Estimates from a network trained on simulations for real and hypothetical materials

Crystal  Symmetry  Case  Functional  Remark  Result
MgZn$_{2}$As$_{2}$  No. 142  temperature: 300  ML-r²SCAN+rVV10  -  isotopically pure average lattice thermal conductivity at 300 K (r2SCAN, BTE) 1.51 W/m-K
SrPbHf$_{2}$O$_{6}$  No. 216  -  ML-r2SCAN meta-GGA  -  effective hole mass 1.21 m0
amorphous hafnium zirconium lanthanum oxynitride (Hf$_{0.42}$Zr$_{0.34}$La$_{0.24}$O$_{0.94}$N$_{0.627}$)  -  -  ML-r²SCAN with HSE06's shift  a learned potential made the glass; this method failed a lab check  predicted band gap energy by the Tauc method 3.28 eV
Y$_{4}$Al$_{2}$O$_{9}$  No. 14  $\mathrm{v_{O}}$ center  ML-HSE06 hybrid DFT  further charges may be stable  (+/0) donor level above the valence band 4.69 eV
Ir(001)/NaF(110) interface  -  -  ML-r²SCAN+rVV10 with HSE06 band edges  -  φ$_{Bn}$ 3.98 eV
Mg$_{7}$Ga$_{4}$Cu$_{5}$Ni$_{2}$Rh$_{6}$  No. 69  -  ML-r2SCAN meta-GGA  -  predicted bandgap 0.00 eV
Ni2Ge on GaP(001)  -  -  ML-r2SCAN meta-GGA  -  interfacial energy 1.00 J/m2
Sr$_{5}$P$_{8}$  No. 12  $\mathrm{O_{P}}$ center, under the most favorable growth conditions for the defect  ML-r²SCAN with HSE06 band edges  further charges may be stable  defect formation energy with E$_{F}$ halfway between the VBM and CBM 1.43 eV
orthorhombic AgInS$_{2}$  -  $\mathrm{Ni_{In}}$ center  an ML model of the study of a defect (r²SCAN, against HSE06's band edges)  further charges may be stable  defect formation energy for a midgap Fermi level, minimized over the allowed atomic chemical potentials 0.87 eV
Ni$_{3}$Pd$_{4}$Ga  No. 123  -  ML-r2SCAN meta-GGA  -  predicted bandgap 0.00 eV
AlSb/In0.375Al0.625As on Al0.1875Ga0.8125P(001)  -  -  ML-HSE06 + spin-orbit coupling  this method failed a lab check  VBO (first layer relative to the second layer) 0.93 eV
Ti$_{2}$AsN  No. 166  -  ML-r2SCAN meta-GGA  -  free-carrier plasma frequency 3.65 eV
SrU$_{4}$ZnSi$_{9}$C$_{3}$  No. 1  -  ML-r2SCAN meta-GGA  -  predicted bandgap 0.00 eV
bilayer TiTeS  -  -  ML-r²SCAN+rVV10  this method failed a lab check  ideal work of separation 0.319 J/m2
monolayer WSSe (Se side down) contacted by ZrSiTe  -  -  ML-r²SCAN+rVV10 with HSE06 band edges  this method failed a lab check  φ$_{Bn}$ 1.62 eV
CoSi2 on 4H-SiC(0001)  -  -  ML-r2SCAN meta-GGA  -  interfacial energy 1.74 J/m2
FeGe on diamond(001)  -  -  ML-r²SCAN with HSE06 band edges  this method failed a lab check  φ$_{Bn}$ 4.32 eV
amorphous zirconium silicon strontium hafnium oxynitride (Zr$_{0.5}$Si$_{0.17}$Sr$_{0.16}$Hf$_{0.17}$O$_{1.141}$N$_{0.466}$)  -  -  ML-r²SCAN with HSE06's shift  a learned potential made the glass; this method failed a lab check  predicted band gap energy by the Tauc method 3.70 eV
SrMg$_{2}$N$_{2}$(10$\bar{1}$1)  No. 164  from the bulk band edges  ML-r2SCAN meta-GGA  -  IP 2.89 eV
Ag2BeSiS4  I-4  -  ML-r²SCAN and r²SCAN+rVV10  -  electronic dielectric constant 5.85
Au(100) [Fm$\bar{3}$m]/SrAgP(10$\bar{1}$0) [P6$_{3}$/mmc] interface  -  -  ML-r²SCAN+rVV10 with HSE06 band edges  this method failed a lab check  φ$_{Bn}$ 1.08 eV
Mo$_{5}$C$_{3}$(10$\bar{1}$8)  No. 194  -  ML-r2SCAN meta-GGA  -  work function 4.26 eV
monolayer PtS$_{2}$ contacted by TaN(100)  -  -  ML-r²SCAN+rVV10  -  unrelaxed work of separation W$_{sep}$ 2.85 J/m2
FeCo$_{2}$NiC$_{4}$  No. 44  -  ML-r2SCAN meta-GGA  -  free-carrier plasma frequency 2.68 eV
KSb$_{2}$Cl$_{7}$  No. 2  -  ML-r²SCAN+rVV10  -  average electron effective mass 1.58 m0
TiN(001)/Mo-terminated MoC(0001) interface  -  -  ML-r²SCAN+rVV10  this method failed a lab check  work of separation W$_{sep}$ 2.71 J/m2
TiGeAl  No. 38  -  ML-r2SCAN meta-GGA  -  shear modulus of elasticity 85 GPa
amorphous Lu0.6Hf0.4O1.7 on Si3Ge  -  -  ML-r²SCAN with hybrid band edges  a learned potential made the glass; this method failed a lab check  electron tunneling barrier 2.03 eV
Ni$_{2}$Pt$_{6}$B(111)  No. 225  -  an ML model of the study of adsorption in HSE06 (starting from r²SCAN's structures)  -  adsorption energy E$_{ads}$ of H at the HSE06 level -0.67 eV
Fe(110)/ZnF$_{2}$(110) interface  -  -  ML-r²SCAN+rVV10  this method failed a lab check  work of separation W$_{sep}$ 1.05 J/m2
BaCa$_{4}$ZrS$_{7}$  No. 123  -  ML-r2SCAN meta-GGA  -  E$_{form}$ -2.26 eV/atom
La$_{2}$SbS$_{10}$  No. 18  -  ML-r²SCAN+D4  -  K$_{0}$ 26.0 GPa